PtTe/ML MoTe2 contact
functional: ML-r²SCAN+rVV10
unrelaxed work of separation: 0.35 J/m²

ZrSiS/ML ZrS2 contact
functional: ML-r²SCAN+rVV10
unrelaxed work of separation: 0.27 J/m²

VS2/ML PtTe2 contact
functional: ML-r²SCAN+rVV10
unrelaxed work of separation: 0.34 J/m²

ZrN(100)/ML α-In2Se3 (tetrahedral In down) contact
functional: ML-r²SCAN+rVV10
unrelaxed work of separation: 1.58 J/m²

monolayer SnSe on Au(100)
functional: ML-r²SCAN+rVV10
unrelaxed work of separation: 1.02 J/m²

Cu(100)/ML SnS2 contact
functional: ML-r²SCAN+rVV10
unrelaxed work of separation: 3.89 J/m²

VS2/ML SnO contact
functional: ML-r²SCAN+rVV10
unrelaxed work of separation: 0.26 J/m²

Cu(111)/ML ZrSe2 contact
functional: ML-r²SCAN+rVV10
unrelaxed work of separation: 1.04 J/m²